Surrogate-model predictions

Within ML-r2SCAN+rVV10, hexagonal Re (0001) deposited on hexagonal Mg (0001) is found to have an ideal work of separation (W_sep) of 2.81 J/m^2.

cubic CoSi2 (110) deposited on trigonal SnSe2 (0001) was studied in ML-r2SCAN+rVV10 (remark: this method failed a lab check: work of separation), where its ideal work of separation (W_sep) equals 1.24 J/m^2.

Within ML-r2SCAN+rVV10, cubic SrPd2 (110) deposited on cubic Ge (110) (remark: this method failed a lab check: work of separation) is found to have an ideal work of separation (W_sep) of 2.46 J/m^2.

Within ML-r2SCAN+rVV10, TaN (11-20) [P-6m2] deposited on cubic RbI (110) (remark: this method failed a lab check: work of separation) is found to have an ideal work of separation (W_sep) of 0.74 J/m^2.

hexagonal CdSe (10-10) deposited on cubic CuI (111)B was studied in ML-r2SCAN+rVV10, where its ideal work of separation (W_sep) equals 0.35 J/m^2.

Within ML-r2SCAN+rVV10, α-V2C (010) deposited on tetragonal Sr2ZnN2 (110) (remark: this method failed a lab check: work of separation) is found to have an ideal work of separation (W_sep) of 3.13 J/m^2.

cubic LuPd (111) deposited on hexagonal Sm (0001) was studied in ML-r2SCAN+rVV10, where its ideal work of separation (W_sep) equals 2.31 J/m^2.

Within ML-r2SCAN+rVV10, hexagonal Ru (0001) deposited on L12 ThRh3 (111) is found to have an ideal work of separation (W_sep) of 4.31 J/m^2.

α-Li3N (11-20) deposited on rhombohedral CaGa2As2 (10-14) was studied in ML-r2SCAN+rVV10, where its ideal work of separation (W_sep) equals 1.38 J/m^2.

orthorhombic Pd3S (001) deposited on cubic BaF2 (110) was studied in ML-r2SCAN+rVV10 (remark: this method failed a lab check: work of separation), where its ideal work of separation (W_sep) equals 0.6 J/m^2.

Within ML-r2SCAN+rVV10, cubic PtSn2 (111) deposited on cubic YPd3 (100) is found to have an ideal work of separation (W_sep) of 2.55 J/m^2.

Within ML-r2SCAN+rVV10, cubic LaPt2 (110) deposited on perovskite GdScO3 (100) (remark: this method failed a lab check: work of separation) is found to have an ideal work of separation (W_sep) of 1.94 J/m^2.

Within ML-r2SCAN+rVV10, hexagonal Mg (10-10) deposited on hexagonal Mo2GaC (0001) is found to have an ideal work of separation (W_sep) of 3.5 J/m^2.

fcc Al (100) deposited on orthorhombic LaAsTe (001) was studied in ML-r2SCAN+rVV10 (remark: this method failed a lab check: work of separation), where its ideal work of separation (W_sep) equals 0.89 J/m^2.

the M′-fergusonite-type YTaO4 (010)/CuPd (110) interface was studied in ML-r2SCAN+rVV10 (remark: this method failed a lab check: a work of adhesion's change between two substrates), where its separation work equals 0.96 J/m^2.

cubic ScPd3 (110) deposited on cubic RuSi (110) was studied in ML-r2SCAN+rVV10 (remark: this method failed a lab check: work of separation), where its ideal work of separation (W_sep) equals 3.8 J/m^2.

P4/mbm Hf3Ge2(110) on Pm-3m Ni3Si(100) was studied in ML-r2SCAN+rVV10, where its ideal work of separation (W_sep) equals 4.64 J/m^2.

Within ML-r2SCAN+rVV10, trigonal Ta2C (0001) deposited on D03 LaMg3 (110) is found to have an ideal work of separation (W_sep) of 3.06 J/m^2.

Within ML-r2SCAN+rVV10, fcc Al (100) deposited on tetragonal TlInTe2 (100) (remark: this method failed a lab check: work of separation) is found to have an ideal work of separation (W_sep) of 0.43 J/m^2.

Within ML-r2SCAN+rVV10, Fd-3m LaRu2(100) on I4/mmm NbGa3(001) is found to have an ideal work of separation (W_sep) of 3.62 J/m^2.

Within ML-r2SCAN+rVV10, P-62m CaAgAs(10-10) on Fm-3m CaSe(100) is found to have an ideal work of separation (W_sep) of 0.86 J/m^2.

Within ML-r2SCAN+rVV10, trigonal TiTe2 (0001) deposited on orthorhombic RuB2 (110) is found to have an ideal work of separation (W_sep) of 0.88 J/m^2.

Within ML-r2SCAN+rVV10, I-43d Y2C3(100) on R32 Ni3S2(10-11) is found to have an ideal work of separation (W_sep) of 2.21 J/m^2.

Within ML-r2SCAN+rVV10, CsCl-type HoHg (100) deposited on hexagonal Be (0001) is found to have an ideal work of separation (W_sep) of 2.72 J/m^2.

I-43d Cu15Si4(100) on F-43m ScAuSn(100) was studied in ML-r2SCAN+rVV10 (remark: this method failed a lab check: work of separation), where its ideal work of separation (W_sep) equals 2.22 J/m^2.

Within ML-r2SCAN+rVV10, monoclinic Pd5B2 (100) deposited on monoclinic Ni3Sn4 (100) is found to have an ideal work of separation (W_sep) of 3.52 J/m^2.

L-Mg2NF (101) deposited on monoclinic ZnWO4 (111) was studied in ML-r2SCAN+rVV10, where its ideal work of separation (W_sep) equals 0.78 J/m^2.

Within ML-r2SCAN+rVV10, β-Mo2N (001) deposited on hexagonal LaSeF (10-10) (remark: this method failed a lab check: work of separation) is found to have an ideal work of separation (W_sep) of 0.85 J/m^2.

Pm-3m Cu3Au(100) on P4/mmm MnPd(001) was studied in ML-r2SCAN+rVV10, where its ideal work of separation (W_sep) equals 3.16 J/m^2.

Within ML-r2SCAN+rVV10, fcc Ag (100) deposited on orthorhombic AgCuS (010) (remark: this method failed a lab check: work of separation) is found to have an ideal work of separation (W_sep) of 1.26 J/m^2.

cubic CsCl (100) deposited on cubic ZnSe (110) was studied in ML-r2SCAN+rVV10, where its ideal work of separation (W_sep) equals 0.51 J/m^2.

Within ML-r2SCAN+rVV10, F-43m LiAlSi(100) on Pm-3m CsBr(110) is found to have an ideal work of separation (W_sep) of 0.52 J/m^2.